Estimated by a model fitted to DFT

| crystal | theory | remark | result |
|---|---|---|---|
| P63/mmc Ru(0001) on P213 RuSi(110) | ML-estimated r2SCAN+rVV10 | this method failed a lab check: work of separation | ideal work of separation (W_sep) 4.47 J m⁻² |
| P-3m1 Ti2O(0001) on I-42d SiO2(100) | ML-estimated r2SCAN+rVV10 | this method failed a lab check: work of separation | ideal work of separation (W_sep) 3.47 J m⁻² |
| Im-3m Mo(110) on Immm K2PtS2(001) | ML-estimated r2SCAN+rVV10 | this method failed a lab check: work of separation | ideal work of separation (W_sep) 0.38 J m⁻² |
| Sr2ZnN2(001) [I4/mmm]/KF(100) [Fm-3m] | ML-estimated r2SCAN+rVV10 | - | ideal work of separation (W_sep) 0.89 J m⁻² |
| P-4m2 InGaP2(001) [zincblende (100)] on Fm-3m Na2O(110) | ML-estimated r2SCAN+rVV10 | - | ideal work of separation (W_sep) 1.54 J m⁻² |
| TiO2-terminated BaTiO3(001)–Li(110) interface | ML-estimated r2SCAN+rVV10 | this method failed a lab check: a work of adhesion's change between two substrates | separation work 2.2 J m⁻² |
| Si3N4(0001) [P63/m]/TlErS2(0001) [R-3m] | ML-estimated r2SCAN+rVV10 | - | ideal work of separation (W_sep) 0.64 J m⁻² |
| ThO2(111) [Fm-3m]/RbErS2(0001) [R-3m] | ML-estimated r2SCAN+rVV10 | - | ideal work of separation (W_sep) 0.19 J m⁻² |
| BeS(111)B [F-43m]/KDyS2(0001) [R-3m] | ML-estimated r2SCAN+rVV10 | - | ideal work of separation (W_sep) 0.38 J m⁻² |
| K2HgO2(001) [I4/mmm]/Pr2O2S(01-11) [P-3m1] | ML-estimated r2SCAN+rVV10 | - | ideal work of separation (W_sep) 0.56 J m⁻² |
| IrO2(100) [P42/mnm]/Mo2GaC(0001) [P63/mmc] | ML-estimated r2SCAN+rVV10 | - | ideal work of separation (W_sep) 4.66 J m⁻² |
| YGa2(10-11) [P6/mmm]/Nb4AlC3(0001) [P63/mmc] | ML-estimated r2SCAN+rVV10 | - | ideal work of separation (W_sep) 3.38 J m⁻² |
| NaI(110) [Fm-3m]/Cu3VSe4(110) [P-43m] | ML-estimated r2SCAN+rVV10 | - | ideal work of separation (W_sep) 0.59 J m⁻² |
| ZnTiO3(10-14) [R-3]/Sr2SnS4(010) [Ama2] | ML-estimated r2SCAN+rVV10 | - | ideal work of separation (W_sep) 0.89 J m⁻² |
| Ba2NF(0001) [R-3m]/KZnF3(100) [Pm-3m] | ML-estimated r2SCAN+rVV10 | - | ideal work of separation (W_sep) 0.91 J m⁻² |
| TiSi2(001) [Cmcm]/LaPd3(110) [Pm-3m] | ML-estimated r2SCAN+rVV10 | - | ideal work of separation (W_sep) 3.3 J m⁻² |